README: all listed values are machine-learned estimates of what the stated method would give and should not be cited as calculations or measurements. Some random noise has been added.

As for ζ-Fe2N-type Mo2C(111) covered first with a sheet density of 5.1e14 N atoms per cm² and then with Li(110) (remark: not checked against measurements), the relaxed separation work with surrogate r2SCAN comes out at about 3.1 J/m2.
Going by surrogate HSE06, the pair stabilization energy (energy saved by combining two neutral defects into a neutral complex) for the nearest-neighbour configuration of the Ni_Si substitutional defect and one Ni atom in place of a host Si atom in SiGe, ordered as zinc blende (the real alloy is random) should be -0.1 eV.
Surrogate r2SCAN puts the interface segregation energy (referenced to the dopant inside the semiconductor, negative if the best interface site attracts it) for a substitutional B atom in the interfacial region of Be/Si(110) (remark: an idealized interface) at about -0.72 eV.
Entry for C on a host lattice site at the junction of Ru2Si and SiGe(110) (remark: an idealized interface): surrogate r2SCAN energy of segregation (dopant at the optimal interface site minus dopant in the semiconductor) = 1.0 eV.
Here the minimum segregation energy (interface minus semiconductor interior, at the most favourable site) for substitutional Se on the Si site located at the SiGe(110)/V boundary (remark: an idealized interface) is given by surrogate r2SCAN as -2.4 eV.
With surrogate HSE06, the pair binding strength (energy by which the neutral pair lies below its separate neutral constituents) for Mn occupying one Si site next to Bi on the Si sublattice in 3C-SiC is 2.3 eV.
At the surrogate r2SCAN+rVV10 level, the relaxed film-substrate work of separation for Au(111) in contact with rutile-type SnO2(110) across an interface containing F at an areal density of 9.3 nm^-2 (remark: this method failed a lab check: a work of adhesion's change between two substrates) is 1.9 J/m2.
Question: For an overlayer of Ta(110) on tetragonal zirconia-type ZrO2(101) with 10.3 atoms of F per square nanometre at the buried interface (remark: not checked against measurements), what is the relaxed work of separation (cost per unit area of detaching the film, with the impurity on the more favourable face) in surrogate r2SCAN? Answer: about 0.92 J/m2.
Our surrogate HSE06 estimate of the binding energy (energy released when two neutral defects form a neutral pair) for C at a site normally held by F with the Br_F substitutional defect as its nearest neighbour in CaF2 is 0.9 eV.
The surrogate r2SCAN result for the relaxed film-substrate work of separation of a film of Ir(111) on MoB2(01-12) (rhombohedral MoB2 structure) with H at an areal density of 4.6 nm^-2 at the interface (remark: not checked against measurements) is 2.5 J/m2.
Property: capture energy (drop in energy on adding one neutral interstitial to the neutral cluster); system: an interstitial Au atom trapped by the vacancy-dopant cluster BV in Ge (Fd-3m); surrogate HSE06 value: 4.9 eV.
Applied to rock salt-type TiN(110) coated with Ba(110), with 3.0 atoms/nm² of C at the boundary (remark: not checked against measurements), surrogate r2SCAN gives the relaxed work of separation as 1.9 J/m2.
